Machine-learning estimates, not calculations

Calculations on P4/n SrBr2(100) with a P-3m1 Zr5Te6(10-10) overlayer with ML-estimated r²SCAN+rVV10 (remark: this method failed a lab check: work of separation) yield a work of separation of 0.8 J/m².
Calculations on P42/nmc Nb4O5(100) on Fd-3m Ge(110) with ML-estimated r²SCAN+rVV10 (remark: this method failed a lab check: work of separation) yield a work of separation of 2.6 J/m².
With ML-estimated r²SCAN+rVV10, we obtain for Cmcm Hf3AlN(010) with a Fm-3m Cu(111) overlayer a work of separation of 4 J/m².
Calculations on Fm-3m Ir(110) with a P2_1/m ZrTe3(001) overlayer with ML-estimated r²SCAN+rVV10 yield a work of separation of 2.2 J/m².